A machine-learned model estimated all of the following values to approximate the stated functional; they are not calculations or measurements. Some random noise has been added.

System: the ($\mathrm{Se_{S}}$ + $\mathrm{Si_{S}}$) complex in zinc-blende ZnS; functional: surrogate DFT-HSE06; pairing energy for neutral defects (energy cost of separating the pair): about 0.3 eV.
The surrogate DFT-HSE06 data give the binding energy for neutral defects (positive = bound) for a defect pair of a substitutional carbon impurity at the silicon site and an interstitial zirconium atom in zinc-blende SiGe (chemically ordered alloy) as about 0.3 eV.
The interface segregation energy obtained with surrogate DFT-r2SCAN for one S atom in an interstitial position sitting between the vanadium disilicide film and the SiGe(001) surface (remark: an idealized interface) is -2.7 eV.
Entry for a S interstitial complexed with N-site Cl in BN (No. 216): surrogate DFT-HSE06 binding energy of the complex for neutral pair from neutral constituents (isolated defects minus complex) = 2.5 eV.
For a system consisting of O on S's site next to Sn on W's site in 2H-WS2 (P63/mmc), the surrogate DFT-HSE06 binding energy E_b (neutral defects, positive = bound) is 0.3 eV.
Note on the Ag_Si-Co_i complex in Si-I: E_bind (positive = bound) for neutral defects with surrogate DFT-HSE06 is about 1.8 eV.
When S at a site normally held by Ge located at the germanium(001)/pentavanadium trisilicide (relaxed from COD 1539602) boundary (remark: an idealized interface) is treated with surrogate DFT-r2SCAN, the segregation energy per atom (most stable interface position minus a position inside the semiconductor) is -3.5 eV.
Based on surrogate DFT-r2SCAN, the segregation energy (best interface site versus semiconductor bulk, negative values favour pile-up) for the Fe_i defect at an interface site in the pentatitanium trisilicide/germanium(001) stack (remark: an idealized interface) is estimated at -2.68 eV.
For a system consisting of interstitial Hf held at a vacancy decorated with one Bi on adjacent substitutional sites in Ge, the surrogate DFT-HSE06 trap binding energy (last interstitial only, all species neutral, positive if trapped) is about 2.96 eV.
With exchange and correlation described by surrogate DFT-r2SCAN, the work of separation (relaxed, with the impurity staying on whichever surface gives the lower energy) for an overlayer of nickel(001) on delafossite-structured PtCoO2(01-12) with 3.6e14 S atoms per square centimetre at the buried interface (remark: not checked against measurements) is 1.30 J m-2.
